silver magnesium oxide Ag2MgO2 (space group P21/c, no. 14), (001)-oriented surface; ML-r2SCAN meta-GGA; surface energy γ 0.94 J/m²